Rough figures, taken from calculations and perturbed at random

With approximate HSE, we obtain for H in an interstitial position next to a Ga-for-Al substitution in α-aluminium oxide (remark: some electrons of Ga_Al–H_i(-2) may be the host's own) a binding energy (positive if they attract) (Ga_Al(-1) + H_i(-1) → Ga_Al–H_i(-2)) of 0.16 eV.
With approximate HSE, we obtain for C on O's site next to C on O's site in HfO2 [Pca21] (remark: a level of C_O–C_O may be missing) a binding energy (positive if they attract) (C_O(0) + C_O(0) → C_O–C_O(0)) of 5.03 eV.
Calculations on Ge on Si's site next to interstitial H in diamond cubic Si [Fd-3m] with approximate HSE yield a binding energy (positive if they attract) (Fermi level at the valence band's top) of -0.06 eV.
With approximate HSE, we obtain for Sn on Si's site next to a vacancy of O in alpha-quartz SiO2 [P3221] a binding energy (positive if they attract) (Sn_Si(0) + v_O(0) → Sn_Si–v_O(0)) of 2.06 eV.
With approximate HSE, we obtain for Mn on Ga's site next to O on N's site in wurtzite GaN [P63mc] a binding energy (positive if they attract) (Mn_Ga(+1) + O_N(+1) → Mn_Ga–O_N(+2)) of -0.25 eV.
Calculations on B on Si's site next to B on Si's site in 4H-SiC [P63mc] with approximate HSE yield a binding energy (positive if they attract) (B_Si(-1) + B_Si(-1) → B_Si–B_Si(-2)) of -0.3 eV.